K3NaGe4O6 [R3], K vacancy, in the growth that favours it most by ML-r2SCAN with HSE06 band edges (remark: further charges may be stable) => formation energy with Fermi level at valence band top (charge +2) 1.81 eV
NbCo3Te4 [P-43m], vacant Te site (Va_Te), at the chemical potential limit most favorable to the defect by ML-r2SCAN+rVV10 with HSE06 band edges (remark: further charges may be stable) => formation energy with Fermi level at valence band top (charge +2) 2.38 eV
Y2CaS4 [Pnma], S-site N (N_S), at the chemical potential limit most favorable to the defect by ML-r2SCAN with HSE06 band edges (remark: further charges may be stable) => formation energy with Fermi level at valence band top (charge +2) 1.55 eV
Cd3MgSe4 [P21], Se self-interstitial (Se_i), at the chemical potential limit most favorable to the defect by ML-r2SCAN+rVV10 with HSE06 band edges (remark: further charges may be stable) => formation energy with Fermi level at valence band top (charge +2) 1.00 eV
BeCd3S8 [R3], vacant S site (Va_S), at the chemical potential limit most favorable to the defect by ML-r2SCAN+rVV10 with HSE06 band edges (remark: further charges may be stable) => formation energy with Fermi level at valence band top (charge +2) 0.33 eV
SiGeSe2S2 [P63mc], Se-site N (N_Se), at the chemical potential limit most favorable to the defect by ML-r2SCAN+rVV10 with HSE06 band edges (remark: further charges may be stable) => formation energy with Fermi level at valence band top (charge +2) 2.71 eV
Sr2SnO4 [I4/mmm], Sn vacancy, in the growth that favours it most by ML-r2SCAN with HSE06 band edges (remark: further charges may be stable) => formation energy with Fermi level at valence band top (charge +2) 2.86 eV
Mg2SeS [P3m1], Mn on Mg's site, in the growth that favours it most by ML-r2SCAN with HSE06 band edges (remark: further charges may be stable) => formation energy with Fermi level at valence band top (charge +2) -0.38 eV
Zn4Se3S [R3m], Zn-site Ni (Ni_Zn), at the chemical potential limit most favorable to the defect by ML-r2SCAN with HSE06 band edges (remark: further charges may be stable) => formation energy with Fermi level at valence band top (charge +2) 0.96 eV
Ba3MgTa2O9 [P-3m1], Li on Mg's site, in the growth that favours it most by ML-r2SCAN with HSE06 band edges (remark: further charges may be stable) => formation energy with Fermi level at valence band top (charge +2) 0.01 eV
Mg2C3 [Pnnm], Si on C's site, in the growth that favours it most by ML-r2SCAN with HSE06 band edges (remark: further charges may be stable) => formation energy with Fermi level at valence band top (charge +2) 2.68 eV
AlHg2AgS4 [I-42m], Al-site Ni (Ni_Al), at the chemical potential limit most favorable to the defect by ML-r2SCAN+rVV10 with HSE06 band edges (remark: further charges may be stable) => formation energy with Fermi level at valence band top (charge +2) 0.46 eV
Lu2O3 [Ia-3], Lu-site Ni (Ni_Lu), at the chemical potential limit most favorable to the defect by ML-r2SCAN with HSE06 band edges (remark: further charges may be stable) => formation energy with Fermi level at valence band top (charge +2) 1.07 eV
YOF [P4/nmm], Y-site Mg (Mg_Y), at the chemical potential limit most favorable to the defect by ML-r2SCAN with HSE06 band edges (remark: further charges may be stable) => formation energy with Fermi level at valence band top (charge +2) 0.69 eV
Ag16SeS7 [P43212], S self-interstitial (S_i), at the chemical potential limit most favorable to the defect by ML-r2SCAN with HSE06 band edges (remark: further charges may be stable) => formation energy with Fermi level at valence band top (charge +2) 0.91 eV
BaSn2 [Pnma], Sn vacancy, in the growth that favours it most by ML-r2SCAN with HSE06 band edges (remark: further charges may be stable) => formation energy with Fermi level at valence band top (charge +2) 0.74 eV
NbGaBa2O6 [Fm-3m], Nb-site Mn (Mn_Nb), at the chemical potential limit most favorable to the defect by ML-r2SCAN with HSE06 band edges (remark: further charges may be stable) => formation energy with Fermi level at valence band top (charge +2) -0.09 eV
tetragonal WMgSr2O6, Sr-site Li (Li_Sr), at the chemical potential limit most favorable to the defect by ML-r2SCAN with HSE06 band edges (remark: further charges may be stable) => formation energy with Fermi level at valence band top (charge +2) 0.96 eV
MgHgTe2 [Pbam], vacant Hg site (Va_Hg), at the chemical potential limit most favorable to the defect by ML-r2SCAN+rVV10 with HSE06 band edges (remark: further charges may be stable) => formation energy with Fermi level at valence band top (charge +2) 0.93 eV
SrZrV2O8 [P-1], Zr self-interstitial (Zr_i), at the chemical potential limit most favorable to the defect by ML-r2SCAN with HSE06 band edges (remark: further charges may be stable) => formation energy with Fermi level at valence band top (charge +2) -2.68 eV
CaTi(BO3)2 [R-3], B vacancy, in the growth that favours it most by ML-r2SCAN with HSE06 band edges (remark: further charges may be stable) => formation energy with Fermi level at valence band top (charge +2) 0.69 eV
GaInAs2 [P-4m2], vacant In site (Va_In), at the chemical potential limit most favorable to the defect by ML-r2SCAN with HSE06 band edges (remark: further charges may be stable) => formation energy with Fermi level at valence band top (charge +2) 2.38 eV
SnZnLiNaS4 [I-4], Zn antisite on the Na site (Zn_Na), at the chemical potential limit most favorable to the defect by ML-r2SCAN+rVV10 with HSE06 band edges (remark: further charges may be stable) => formation energy with Fermi level at valence band top (charge +2) -1.09 eV
Cd3CaSe4 [Pmn21], Cd self-interstitial (Cd_i), at the chemical potential limit most favorable to the defect by ML-r2SCAN+rVV10 with HSE06 band edges (remark: further charges may be stable) => formation energy with Fermi level at valence band top (charge +2) -1.68 eV
Mo2O4(Pa2O7) [Pnma], Nb on Mo's site, in the growth that favours it most by ML-r2SCAN with HSE06 band edges (remark: further charges may be stable) => formation energy with Fermi level at valence band top (charge +2) 0.46 eV
TeO2 [P41212], O-site C (C_O), at the chemical potential limit most favorable to the defect by ML-r2SCAN with HSE06 band edges (remark: further charges may be stable) => formation energy with Fermi level at valence band top (charge +2) 0.94 eV
ZrCu2Se2S [C2/m], Cu-site Pm (Pm_Cu), at the chemical potential limit most favorable to the defect by ML-r2SCAN+rVV10 with HSE06 band edges (remark: further charges may be stable) => formation energy with Fermi level at valence band top (charge +2) 1.45 eV
CaMgO2 [P3m1], vacant Mg site (Va_Mg), at the chemical potential limit most favorable to the defect by ML-r2SCAN with HSE06 band edges (remark: further charges may be stable) => formation energy with Fermi level at valence band top (charge +2) 2.92 eV
In14Ge7SeS14 [Cm], Ge on S's site, in the growth that favours it most by ML-r2SCAN with HSE06 band edges (remark: further charges may be stable) => formation energy with Fermi level at valence band top (charge +2) 1.01 eV
beta-NaBH4 [P42/nmc], Ag interstitial defect (Ag_i), at the chemical potential limit most favorable to the defect by ML-r2SCAN with HSE06 band edges (remark: further charges may be stable) => formation energy with Fermi level at valence band top (charge +2) -3.05 eV
Zn2HgS3 [Cc], S self-interstitial (S_i), at the chemical potential limit most favorable to the defect by ML-r2SCAN+rVV10 with HSE06 band edges (remark: further charges may be stable) => formation energy with Fermi level at valence band top (charge +2) 1.13 eV
MgCdSe2 [I-42d], Cd on Mg's site, in the growth that favours it most by ML-r2SCAN+rVV10 with HSE06 band edges (remark: further charges may be stable) => formation energy with Fermi level at valence band top (charge +2) 0.62 eV